Approximate values: calculated results with some random noise added.

At the approximate r2SCAN meta-GGA level, the transition level above valence band (+1/-1) for the vacancy–tin complex (V_{O}–Sn_{Ga}) in β-Ga2O3 (C2/m, No. 12) (remark: at or just beyond a band edge in HSE06) is about 3.2 eV.
This section concerns Sb in place of Ge or Si at the interface of Ge on Si(111) (1.95×10¹⁴ per cm²), whose segregation energy (from the interior of Si) in approximate HSE06 hybrid DFT is 0.06 eV.
Checked the approximate r2SCAN meta-GGA transition level above valence band (+2/+1) for the nitrogen–nitrogen complex (N_{i}–N_{C}) in 4H-SiC (P63mc, No. 186) and got about -0.1 eV.
Estimated segregation energy (from the interior of GaAs) for the Sc-on-Ga or Sc-on-In substitutional defect at the interface of In0.25Ga0.75As on (001) GaAs (incorporated dose: 1.56x10^14 at/cm2) (approximate HSE06 hybrid DFT): about -0.23 eV.
System: the GaAs1−xPx (x = 0.125)–Al0.8125Ga0.1875As0.8125P0.1875 heterointerface, strained to GaAs0.625P0.375 (001); functional: approximate HSE06 + spin-orbit coupling; hole barrier from the first layer into the second: 0.5 eV.
With exchange and correlation described by approximate r2SCAN+rVV10 with HSE06 band edges, the hole barrier for P4/mmm CoPt(101) on I4/mmm Li2CN2(101) (remark: this method failed a lab check: a barrier's change between two metals on one substrate) is 1.96 eV.
Our approximate r2SCAN+rVV10 estimate of the unrelaxed work of separation for 1L-MoSSe (S side down) on a TaC (100) electrode is 1.16 J/m².
